Machine-learning estimates, not calculations

Calculations on Si on O's site next to interstitial Li in wurtzite ZnO with estimated HSE06 yield a binding energy for Si_O(+4) + Li_i(+1) → Si_O–Li_i(+5) of -1.06 eV.